# Neural-network predictions for known or invented materials (not calculations)

Ag2 O5 Sb1 Sc1 in P21/c, no. 14 was studied in ML-r2SCAN+rVV10, where its electron effective mass m* equals 0.42 m₀.
Within ML-r2SCAN+U, Sn2VF6 in C2/m is found to have an electron effective mass m* of 0.77 m₀.
La1 O4 Pr1 Rb2 in P-3m1, no. 164 was studied in ML-DFT (r2SCAN), where its electron effective mass m* equals 0.76 m₀.
stannite Cu2CoSnSe4 was studied in ML-r2SCAN+rVV10, where its electron effective mass m* equals 0.61 m₀.